Surrogate-model predictions (not first-principles results):

Within ML-r²SCAN+rVV10, BaCuCrSe₃ (P2₁/m) (remark: without LO-TO splitting) is found to have a highest phonon wavenumber at q = 0 (without LO–TO splitting) of 257 cm-1.
Within ML-hybrid DFT (HSE06), Li₂Ca₃Si₂ (Pbcm) is found to have a predicted energy gap of 0.60 eV.
DyPtSn (Pnma) was studied in ML-DFT (r2SCAN), where its intrinsic resistivity at 300 K equals 32.6 μΩ cm.
Al0.125Ga0.875As/In0.5Al0.5P on InAs(110) was studied in ML-HSE06 with spin–orbit coupling (remark: this method failed a lab check), where its conduction-band offset (In₀.₅Al₀.₅P minus Al₀.₁₂₅Ga₀.₈₇₅As) equals 0.56 eV.
Co8Te3Se9S3O (Cmmm) was studied in ML-DFT (r2SCAN), where its plasma frequency ω_p equals 1.77 eV.
a-B₀.₆₄Si₀.₃₆O₁.₆₈ was studied in ML-r²SCAN+rVV10 (remark: a learned potential made the glass), where its Young's modulus equals 33.7 GPa.
Nb on W's site in Cu2WS4 (I-42m) was studied in ML-hybrid DFT (HSE06) (remark: further charges may be stable), where its (0/−) thermodynamic transition level above the valence band edge equals 0.50 eV.
a gallium arsenide/Si₀.₆₂₅Ge₀.₃₁₂₅Sn₀.₀₆₂₅ heterostructure, strained to Si (001) was studied in ML-HSE06 with spin–orbit coupling (remark: this method failed a lab check), where its conduction-band offset (Si₀.₆₂₅Ge₀.₃₁₂₅Sn₀.₀₆₂₅ minus GaAs) equals -0.29 eV.
cubic zinc sulfide (100) contacted by orthorhombic Ir₂Si(010) was studied in ML-r²SCAN+rVV10 with HSE06 band edges (remark: this method failed a lab check), where its n-type SBH equals 1.86 eV.
rhombohedral copper aluminum oxide (011̄2) contacted by α-MoB(001) was studied in ML-r²SCAN+rVV10 with HSE06 band edges (remark: this method failed a lab check), where its n-type SBH equals 1.72 eV.
Within ML-r²SCAN+rVV10, C-type dysprosium oxide (110) on a rhombohedral indium monoselenide (0001) substrate (remark: this method failed a lab check) is found to have a W_sep of 0.37 J/m².
The (101) face of CdInGaS₄ (I4̄) was studied in ML-r²SCAN+rVV10, where its ionization potential (IP) equals 6.41 eV.